Calculated results with some random noise added

* germanium-I, indium-gallium pair (In_Ge–Ga_Ge): approximate hybrid DFT (HSE06) charge-state transition level (0/−) referenced to the VBM 0.02 eV
* hafnon (hafnium orthosilicate), silicon-fluorine pair (Si_Hf–F_O): approximate hybrid DFT (HSE06) charge-state transition level (2+/+) referenced to the VBM 0.1 eV
* wurtzite aluminum nitride (space group P6₃mc), vacancy-beryllium pair (V_Al–Be_Al): approximate hybrid DFT (HSE06) (remark: Be_Al–v_Al can rearrange into a lower defect) charge-state transition level (0/−) referenced to the VBM 1.42 eV
* monoclinic hafnia (space group P2₁/c), fluorine-tin pair (Fᵢ–Sn_Hf): approximate hybrid DFT (HSE06) (remark: Sn_Hf–F_i(+1) can rearrange into a lower defect; Sn_Hf–F_i(+1) is lower with its parts further apart; Sn_Hf–F_i can rearrange into a lower defect) charge-state transition level (+/0) referenced to the VBM 0.37 eV